Surrogate-model predictions

{"compound": "TaBO4 (110) on a SmSF (001) substrate", "method": "surrogate r2SCAN+rVV10", "separation work [J/m2]": 0.65}
{"compound": "HfTe2 (0001) on a LaInO3 (110) substrate", "method": "surrogate r2SCAN+rVV10", "remark": "this method failed a lab check: work of separation", "separation work [J/m2]": 0.37}
{"compound": "Ru (0001) on a Mo3Ge (100) substrate", "method": "surrogate r2SCAN+rVV10", "separation work [J/m2]": 4.59}
{"compound": "LaAsTe (001) on an AlGaAs2 (112) [zincblende (110)] substrate", "method": "surrogate r2SCAN+rVV10", "separation work [J/m2]": 0.63}
{"compound": "ScTe (10-11) on a Pt (111) substrate", "method": "surrogate r2SCAN+rVV10", "separation work [J/m2]": 3.95}
{"compound": "YbSi2 (11-20) on a MnPd (101) substrate", "method": "surrogate r2SCAN+rVV10", "separation work [J/m2]": 2.69}
{"compound": "Cu3Au (100) on a CuCl (100) substrate", "method": "surrogate r2SCAN+rVV10", "remark": "this method failed a lab check: work of separation", "separation work [J/m2]": 1.7}
{"compound": "Ti5Te4 (110) on an AgInSe2 (110) substrate", "method": "surrogate r2SCAN+rVV10", "remark": "this method failed a lab check: work of separation", "separation work [J/m2]": 0.6}
{"compound": "Au (110) on a cubic SrZrO3 (110) substrate", "method": "surrogate r2SCAN+rVV10", "remark": "this method failed a lab check: work of separation", "separation work [J/m2]": 1.06}
{"compound": "Th (111) on a RbNdS2 (0001) substrate", "method": "surrogate r2SCAN+rVV10", "remark": "this method failed a lab check: work of separation", "separation work [J/m2]": 0.21}
{"compound": "F-43m AlAs(110) on I-42d ZnGeP2(101)", "method": "surrogate r2SCAN+rVV10", "separation work [J/m2]": 1.03}
{"compound": "Ti (0001) on a Mg (10-10) substrate", "method": "surrogate r2SCAN+rVV10", "separation work [J/m2]": 2.45}
{"compound": "Pa-3 MgTe2(100) on Pnnm FeSe2(010)", "method": "surrogate r2SCAN+rVV10", "separation work [J/m2]": 0.43}
{"compound": "P4/mmm TiAl(101) on Cmcm ZrGe2(001)", "method": "surrogate r2SCAN+rVV10", "separation work [J/m2]": 2.89}
{"compound": "Pd4Se (100) on a BaAg5 (11-21) substrate", "method": "surrogate r2SCAN+rVV10", "separation work [J/m2]": 2.92}
{"compound": "P4/mmm TaRu(110) on I41/amd HfSiO4(101)", "method": "surrogate r2SCAN+rVV10", "remark": "this method failed a lab check: work of separation", "separation work [J/m2]": 2.21}
{"compound": "PdAs2 (111) on a Ge2Sb2Te5 (0001) substrate", "method": "surrogate r2SCAN+rVV10", "remark": "this method failed a lab check: work of separation", "separation work [J/m2]": 0.84}
{"compound": "KCuO2 (010) on a KrF2 (112) substrate", "method": "surrogate r2SCAN+rVV10", "separation work [J/m2]": 0.69}
{"compound": "Pm-3n Mo3Si(110) on P-3m1 Ti2O(10-10)", "method": "surrogate r2SCAN+rVV10", "separation work [J/m2]": 4.89}
{"compound": "Fm-3m ScS(100) on Pnma SrZnO2(100)", "method": "surrogate r2SCAN+rVV10", "remark": "this method failed a lab check: work of separation", "separation work [J/m2]": 0.81}
{"compound": "AuBr (001) on a VFeSb (100) substrate", "method": "surrogate r2SCAN+rVV10", "separation work [J/m2]": 1.25}
{"compound": "Pt (111)/LaPO4 (001) (monazite structure)", "method": "surrogate r2SCAN+rVV10", "remark": "this method failed a lab check: a work of adhesion's change between two substrates", "ideal work of separation (W_sep) [J/m2]": 0.87}
{"compound": "CrN (100) on a CaP (10-10) substrate", "method": "surrogate r2SCAN+rVV10", "separation work [J/m2]": 1.55}
{"compound": "NiAl (110) on a Li3Sb (110) substrate", "method": "surrogate r2SCAN+rVV10", "remark": "this method failed a lab check: work of separation", "separation work [J/m2]": 1.43}
{"compound": "ZrSiSe (001) on a ThN (100) substrate", "method": "surrogate r2SCAN+rVV10", "separation work [J/m2]": 1.94}
{"compound": "P4/mmm TiAlN2(001) [rock salt (100)] on P-3m1 Sc2C(0001)", "method": "surrogate r2SCAN+rVV10", "separation work [J/m2]": 2.4}
{"compound": "SrTl (110) on an Os (10-10) substrate", "method": "surrogate r2SCAN+rVV10", "separation work [J/m2]": 2.74}
{"compound": "AlB2-type YSi2 (10-11) on a VN (100) substrate", "method": "surrogate r2SCAN+rVV10", "separation work [J/m2]": 1.17}
{"compound": "TiC (100) on a Hf (10-10) substrate", "method": "surrogate r2SCAN+rVV10", "separation work [J/m2]": 3.85}
{"compound": "Pt3Ge2 (100) on a Ni3C (11-23) substrate", "method": "surrogate r2SCAN+rVV10", "separation work [J/m2]": 3.33}
{"compound": "Im-3m Fe(110) on P-3m1 CaMg2Bi2(0001)", "method": "surrogate r2SCAN+rVV10", "remark": "this method failed a lab check: work of separation", "separation work [J/m2]": 1.76}
{"compound": "Sc (0001)/ZnAl2O4 (001) (spinel structure)", "method": "surrogate r2SCAN+rVV10", "remark": "this method failed a lab check: a work of adhesion's change between two substrates", "ideal work of separation (W_sep) [J/m2]": 1.89}